Formula	Symmetry	System	Theory	Result
TaCo2	Cmmm	-	ML-DFT-r2SCAN	imaginary dielectric function ε2 (interband only) at 1.5 eV 33
Ca4AuSb3	Fdd2	-	ML-DFT-r2SCAN	lower limit of lattice thermal conductivity 0.47 W/mK
CaMnO2	No. 166	-	ML-r²SCAN+U shifted to the HSE06 gap	photon energy at which the direct absorption coefficient reaches 1 μm⁻¹ 4.6 eV
MgCu2Cl6	No. 12	-	ML-r²SCAN+U+rVV10 shifted to the HSE06 gap	η_max of an ideal 0.5 μm thick solar cell (direct transitions only) 4 %
HgInAsSe	No. 160	(11-20) slab	ML-r²SCAN+rVV10	tensile surface stress τ averaged over in-plane directions 0.5 N/m
Sr3Sc2O5Br2	No. 139	-	ML-r²SCAN+U+rVV10 and HSE06	wavenumber of the most intense infrared band 367 1/cm
AgMn5Te8	No. 216	-	ML-r²SCAN+rVV10	rms electron group velocity at EF 3.6 ×10⁵ m/s
BaRuSiP2	No. 119	-	ML-DFT-r2SCAN	average volume per atom 21 Å^3/atom
Ca3Zn2Ga4	No. 12	-	ML-DFT-r2SCAN	reflectivity at 633 nm 63 %
potassium chlorite	No. 7	-	ML-DFT-r2SCAN	RI 1.53
TaTi2C	Pmma	-	ML-DFT-r2SCAN	K/G 1.9
Pt2Ni3As	No. 166	-	ML-DFT-r2SCAN	lowest plasmon excitation energy 20 eV